Q: What does ML-hybrid DFT (HSE06) give for TlCa2SbO6 (P21/c, monoclinic) (remark: without LO-TO splitting)?
A: The highest optical phonon frequency at Γ is 699 1/cm.

Task: estimate the ML-DFT (r2SCAN) result for suanite (Mg2B2O5) (remark: without LO-TO splitting).
Answer: highest optical phonon frequency at Γ 1493 1/cm

Q: What does ML-r2SCAN+rVV10 give for Mg3Al13In5S27 (R3c, rhombohedral) (remark: without LO-TO splitting)?
A: The highest optical phonon frequency at Γ is 509 1/cm.

Q: What does ML-DFT (r2SCAN) give for Sb2As2OSe2S3 (P-1, triclinic) (remark: without LO-TO splitting)?
A: The highest optical phonon frequency at Γ is 669 1/cm.

Q: What does ML-r2SCAN+U give for ZnFeO(PO4) (Cc, monoclinic) (remark: without LO-TO splitting)?
A: The highest optical phonon frequency at Γ is 1087 1/cm.

Q: What does ML-r2SCAN+rVV10 give for SiAs2 (Pc, monoclinic) (remark: without LO-TO splitting)?
A: The highest optical phonon frequency at Γ is 453 1/cm.

Q: What does ML-r2SCAN+U give for SrLa2CoO6 (Cmm2) (remark: without LO-TO splitting)?
A: The highest optical phonon frequency at Γ is 659 1/cm.

Task: estimate the ML-DFT (r2SCAN) result for Ba3CrO6 (Cmc21, orthorhombic) (remark: without LO-TO splitting).
Answer: highest optical phonon frequency at Γ 896 1/cm

Q: What does ML-DFT (r2SCAN) give for Bi4Sb2Se3 (P-3m1, trigonal) (remark: without LO-TO splitting)?
A: The highest optical phonon frequency at Γ is 168 1/cm.

Task: estimate the ML-r2SCANh result for Na2CaZnAs2 (Pmc21) (remark: without LO-TO splitting).
Answer: highest optical phonon frequency at Γ 253 1/cm

Q: What does ML-DFT (r2SCAN) give for In6MoO12 (R3, rhombohedral) (remark: without LO-TO splitting)?
A: The highest optical phonon frequency at Γ is 791 1/cm.

Task: estimate the ML-DFT (r2SCAN) result for K2ZrTe3O12 (P321) (remark: without LO-TO splitting).
Answer: highest optical phonon frequency at Γ 844 1/cm